Learned estimates of DFT results for materials that may not exist (not first-principles results)

ML-r²SCAN+rVV10 run on Cu2SrTeSe (I4/mmm) finished: electron mass (along c) = 0.42 m_e